* (10-10) Gd3ZnAlS7 surface (space group P63): ML-r²SCAN estimated Eg(surface) 2.2 eV
* Sr2FeAlPO3 (space group P4/nmm): ML-r²SCAN d ln M/d ln V 0.6